- CaMgSnO₄ (calcium magnesium tin oxide) (space group Imma): ML-r2SCAN meta-GGA formation energy from the elements -2.55 eV atom⁻¹
- MgZrGe (magnesium zirconium germanide) (space group Pnma): ML-r2SCAN meta-GGA formation energy from the elements -0.56 eV atom⁻¹
- InDySiO₅ (space group I4/m): ML-r2SCAN meta-GGA formation energy from the elements -2.93 eV atom⁻¹
- Sr₇Cu₈NiO₁₆ (strontium copper nickel oxide) (space group P1̄): ML-r²SCAN+U formation energy from the elements -1.82 eV atom⁻¹